# Values estimated by a neural network for materials that may not exist (not calculations)

ML-r²SCAN run on rhombohedral Al2IrFe4 (11-20) (R-3m) finished: r2SCAN E_ad(CO) = -2.02 eV